{"formula": "LaYO3", "sg": "P21/m", "xc": "ML-HSE", "predicted energy band gap [eV]": 4.53}
{"formula": "VO2Cl", "sg": "P4/n", "xc": "ML-HSE06 with spin-orbit coupling", "predicted energy band gap [eV]": 2.76}